Cs2FeMoS4 [Cm, No. 8] by ML-r2SCAN and r2SCAN+rVV10 → static k value 9.7